Surrogate-model predictions

Si-I, extra, interstitial H atom beside Se replacing a Si atom by estimated HSE06 (remark: shallow levels aren't counted) -> +1/0 ionization level above the VBM 1.04 eV
c-BN, Zr replacing a B atom next to a H_i interstitial by ML-HSE06 (remark: shallow levels aren't counted) -> transition level above valence band (0/-1) 5.71 eV
zinc-blende SiGe, Al_Si-V_Ge complex, an ordered alloy by surrogate HSE06 (remark: shallow levels aren't counted) -> location of ε(-1/-2) above the valence band edge 0.85 eV
cuprite Cu2O, cobalt interstitial beside arsenic on the copper site by ML-estimated HSE06 (remark: shallow levels aren't counted) -> ε(+1/0) − E_V 1.4 eV
TiO2, +3 state of Fe on interstitial sites, rutile by ML-estimated r2SCAN -> migration enthalpy 1.25 eV
zinc-blende ZnSe, interstitial Mn next to interstitial Ni by ML-estimated HSE06 (remark: shallow levels aren't counted) -> thermodynamic charge transition level (+2/+1) from the valence band 0.65 eV
monoclinic ZrO2, C_Zr-P_Zr pair by estimated HSE06 -> reaction energy gain for C_Zr(0) + P_Zr(+1) → C_Zr–P_Zr(+1) 1.22 eV
4H-SiC, nearest-neighbor pair of a V_Si vacancy and P at a Si site by ML-estimated HSE06 -> binding energy (positive if they attract) (P_Si(+1) + v_Si(-1) → P_Si–v_Si(0)) 0.66 eV
Hf0.5Zr0.5O2 in hafnia's polar orthorhombic form, with Hf and Zr in alternate (001) planes, Cd on Hf's site next to P on Zr's site by ML-estimated HSE06 (remark: shallow levels aren't counted) -> transition level above valence band (-1/-3) 4.63 eV
monoclinic HfO2, Nb on the Hf sublattice in the first coordination shell of a single Ta atom replacing Hf by ML-predicted HSE06 -> complex binding energy, Nb_Hf(0) + Ta_Hf(+1) → Nb_Hf–Ta_Hf(+1) 0.06 eV
SiO2 (space group P3221), Te(i) in the +2 charge state, α-quartz by estimated HSE06 -> activation energy for migration 0.6 eV
alpha-quartz germanium dioxide, magnesium substitutional on germanium next to interstitial vanadium by surrogate HSE06 hybrid DFT -> binding energy for (Mg_Ge–vanadium_i)•• from Mg_Ge× + vanadium_i•• (energy released on pairing) 1.62 eV
MgO (space group Fm-3m), sodium atom at an interstitial site beside a boron atom occupying a magnesium site by ML-predicted HSE06 -> complex binding energy for total charge -2 1.92 eV
bixbyite Sc2O3, In on Sc's site next to Ti on Sc's site by ML-HSE06 (remark: shallow levels aren't counted) -> transition level above valence band (+1/0) 4.02 eV
corundum (Al2O3), Y_Al-Zr_Al pair by estimated HSE06 -> pair binding energy at total charge -2 0.97 eV
SnO2 (space group P42/mnm), Ga migration by the interstitial mechanism, rutile, charge +1 by ML-estimated HSE06 -> rate-limiting migration barrier 0.52 eV
ZnS, Ni on the Zn site paired with a Zn vacancy, q = -3, zinc-blende by ML-HSE06 -> long-range migration barrier 1.26 eV
monoclinic Ga2O3, Ge at a Ga site paired with a Si_O substitution by estimated HSE06 (remark: shallow levels aren't counted) -> charge transition level (+6/+5) below the conduction band minimum 3.8 eV
ZrSiO4 (space group I41/amd), 0 state of diffusing Ta interstitials, zircon-type by ML-predicted r2SCAN -> activation energy for migration 0.66 eV
wurtzite GaN, Mg at a Ga site paired with an Y atom occupying a Ga site by estimated HSE06 -> binding energy (positive if they attract) (Mg_Ga(-1) + Y_Ga(0) → Mg_Ga–Y_Ga(-1)) 0.01 eV
rhombohedral perovskite LaAlO3, V_O-Mn_i pair by surrogate HSE06 (remark: shallow levels aren't counted) -> ε(+2/+1) referenced to the valence band edge 3.42 eV
AlN, interstitially diffusing Sb in charge state +1, wurtzite by ML-r2SCAN -> kinetic barrier to long-range diffusion 1.52 eV
hexagonal La2O3, single Ni interstitial directly beside C at a site normally held by O by ML-HSE06 -> binding energy (positive if they attract) (between neutral defects) 1.3 eV
2H-WSe2, Ti-on-W substitution and substitutional Sn on the W site side by side by ML-HSE06 -> binding energy (positive if they attract) (Fermi level at the conduction band's bottom) -1.53 eV